Formula & Theory & Remark & Density [g/cm³] \\
\hline
glassy Ta22.8W5O72.1 & ML-r²SCAN+rVV10 & a learned potential made the glass & 6.99 \\